# Machine-learning estimates for known or invented materials (not calculations)

Calculations on amorphous Co55Bi45 oxide with ML-r2SCAN+rVV10 (remark: a learned potential made the glass) yield a Young's modulus of 58 GPa.
With ML-r2SCAN+rVV10, we obtain for amorphous Si67B24Hf9 oxynitride with 13% N (remark: a learned potential made the glass) a Young's modulus of 72 GPa.
Calculations on a-Fe$_{0.63}$Zr$_{0.25}$P$_{0.12}$ with ML-DFT (r2SCAN) (remark: a learned potential made the glass; the modulus is about 15% above a fully relaxed glass's) yield a Young's modulus of 124 GPa.
Calculations on amorphous Ta64As27Zn9 oxide with ML-r2SCAN+rVV10 (remark: a learned potential made the glass) yield a Young's modulus of 80 GPa.
Calculations on non-crystalline Ge$_{0.27}$Si$_{0.05}$P$_{0.22}$Te$_{0.46}$ with ML-r2SCAN+rVV10 (remark: a learned potential made the glass) yield a Young's modulus of 26.8 GPa.
With ML-DFT (r2SCAN), we obtain for amorphous Fe78Nb14B8 (remark: a learned potential made the glass; the modulus is about 15% above a fully relaxed glass's) a Young's modulus of 145 GPa.
Calculations on non-crystalline Si$_{0.45}$Al$_{0.34}$Mg$_{0.21}$O$_{1.62}$ with ML-r2SCAN+rVV10 (remark: a learned potential made the glass) yield a Young's modulus of 97 GPa.
Calculations on non-crystalline Si$_{0.54}$P$_{0.24}$K$_{0.22}$O$_{1.79}$ with ML-r2SCAN+rVV10 (remark: a learned potential made the glass) yield a Young's modulus of 38.6 GPa.